A fitted model's guesses for materials that may not exist (not simulated directly):

ML-DFT (r2SCAN) run on tetragonal ZnGaCuHPd₄ [P4/nmm] finished: predicted band gap = 0.00 eV
ML-DFT (r2SCAN) run on NaMn4MoN5 [P4/nmm] finished: predicted band gap = 0.00 eV